Task: estimate the ML-r²SCAN result for Mg3Pd21AuSeS6 in P1.
Answer: modulus of rigidity 31 GPa